Estimated by a model fitted to DFT

[surrogate DFT-HSE06] monoclinic hafnia in No. 14, La_{Hf}-O_{i} pair: E_b (positive if bound) for La_{Hf}′ + O_{i}^{×} -> (La_{Hf}-O_{i})′ = 0.58 eV